A fitted model's guesses for materials that may not exist (not simulated directly):

1. LaAl0.75Sc0.25O3/PbSnO3 heterojunction on a (001) LaAlO3 substrate: an ML model of a dielectric-dependent hybrid + SOC (remark: this method failed a lab check) valence band offset Ev(LaAl0.75Sc0.25O3) − Ev(PbSnO3) -0.70 eV
2. triclinic Ca3Al3N5 [P-1, No. 2]: ML-r²SCAN (remark: without LO-TO splitting) highest Γ-point phonon frequency 823 1/cm